Estimated by a model fitted to DFT

film of CoPt(001) on SrPd2(110)
functional: surrogate r2SCAN+rVV10
work of separation: 3.18 J/m²

film of titanium diboride (10-11) on titanium nitride (100)
functional: surrogate r2SCAN+rVV10
work of separation: 2 J/m²

film of titanium trialuminide (112) on HoTl(110)
functional: surrogate r2SCAN+rVV10
work of separation: 2.2 J/m²

Fd-3m LuIr2(111) on P-3m1 HfS2(0001)
functional: surrogate r2SCAN+rVV10
remark: this method failed a lab check: work of separation
work of separation: 1.65 J/m²

film of iron monosilicide (100) on gallium antimonide (100)
functional: surrogate r2SCAN+rVV10
work of separation: 2.26 J/m²

film of Na3OCl(110) on rhombohedral lanthanum aluminate (11-20)
functional: surrogate r2SCAN+rVV10
work of separation: 0.97 J/m²

C2/c LaNbO4(22-1) on P-3m1 La2O3(0001)
functional: surrogate r2SCAN+rVV10
work of separation: 1.65 J/m²

Ce(111) on RuB2(110) (ruthenium diboride structure)
functional: surrogate r2SCAN+rVV10
remark: this method has passed no lab check, and failed one on pairs that react
work of separation: 3.76 J/m²

P63/mmc Zr(0001) on Pm-3m LaPb3(100)
functional: surrogate r2SCAN+rVV10
work of separation: 2.35 J/m²

film of TiRu(110) on nickel(110)
functional: surrogate r2SCAN+rVV10
work of separation: 5.07 J/m²

Fm-3m CaF2(110) on P42/mnm MgH2(110)
functional: surrogate r2SCAN+rVV10
work of separation: 0.72 J/m²

film of Zr5Si3(0001) on cobalt monoboride (001)
functional: surrogate r2SCAN+rVV10
work of separation: 4.07 J/m²